Rough figures, taken from calculations and perturbed at random.

The approximate r2SCAN E_bind (N_{O}^3+ + Sr_{Hf}^0 ⇌ (N_{O}–Sr_{Hf})^3+, energy cost of separating the pair) for N on O's site next to Sr on Hf's site in HfO2 (Pca21) (remark: the host may rearrange around N_O–Sr_Hf(+3)) is 1.81 eV.
The approximate r2SCAN data give the E_bind (Mg_{Si}^+ + P_{C}^+ ⇌ (Mg_{Si}–P_{C})^2+, energy cost of separating the pair) for Mg on Si's site next to P on C's site in 4H-SiC (P63mc) as 0.38 eV.
Approximate HSE06 predicts the E_bind (Fermi level at the conduction band minimum, energy cost of separating the pair) for H_{i}–O_{i} in corundum (aluminum oxide) (remark: the host may rearrange around H_i–O_i(-3)) to be -0.2 eV.
Approximate r2SCAN E_bind (F_{O}^0 + Si_{Hf}^2- ⇌ (F_{O}–Si_{Hf})^2-, energy cost of separating the pair) for F on O's site next to Si on Hf's site in HfZrO4 (Pc, an ordered alloy) (remark: some electrons of F_O–Si_Hf(-2) may be the host's own; some electrons of Si_Hf(-2) may be the host's own): about 0.64 eV.
The value we adopt for the approximate HSE06 E_bind (In_{Hf}^+ + La_{Hf}^0 ⇌ (In_{Hf}–La_{Hf})^+, energy cost of separating the pair) of In on Hf's site next to La on Hf's site in monoclinic HfO2 (P21/c) (remark: the host may rearrange around In_Hf–La_Hf(+1); a lower state of In_Hf–La_Hf(+1) may be missing; the host may rearrange around In_Hf(+1)) is about 1.01 eV.
Note on Al_{Ga}–F_{O} in IGZO (P2/m, ordered alloy): E_bind (Fermi level in the middle of the gap, energy cost of separating the pair) with approximate HSE06 is about -0.17 eV.
For reference, the approximate HSE06 E_bind (Ga_{Si}^- + Sb_{Si}^+ ⇌ (Ga_{Si}–Sb_{Si})^0, energy cost of separating the pair) for Ga_{Si}–Sb_{Si} in silicon-I is about 0.47 eV.
For Ge_{Si}–H_{i} in α-quartz silica (P3221), the approximate HSE06 E_bind (Fermi level at the conduction band minimum, energy cost of separating the pair) is 0.6 eV.
[approximate HSE06] The E_bind (Ga_{Si}^+ + Ge_{Si}^0 ⇌ (Ga_{Si}–Ge_{Si})^+, energy cost of separating the pair) for Ga on Si's site next to Ge on Si's site in alpha-quartz SiO2 (P3221) is 0.02 eV.
In the approximate HSE06 description of P on Si's site next to interstitial Si in diamond cubic Si (Fd-3m) (remark: P_Si–Si_i(0) has rearranged away from the named sites), the E_bind (Fermi level in the middle of the gap, energy cost of separating the pair) is about 0.2 eV.
The short answer is that the approximate HSE06 E_bind (Al_{Hf}^- + Y_{Hf}^- ⇌ (Al_{Hf}–Y_{Hf})^2-, energy cost of separating the pair) for Al on Hf's site next to Y on Hf's site in monoclinic HfO2 (P21/c) is 0.08 eV.
With exchange and correlation described by approximate HSE06, the E_bind (Fermi level at the valence band maximum, energy cost of separating the pair) for Mg_{Al}–V_{O} in alpha-aluminum oxide (R-3c) is about -0.06 eV.
Our approximate HSE06 estimate of the E_bind (C_{Al}^+ + V_{Al}^2+ ⇌ (C_{Al}–V_{Al})^3+, energy cost of separating the pair) for C_{Al}–V_{Al} in alpha-aluminum oxide (R-3c) (remark: v_Al(+2) can rearrange into a lower defect; the host may rearrange around v_Al(+2); v_Al can rearrange into a lower defect) is about 0.46 eV.
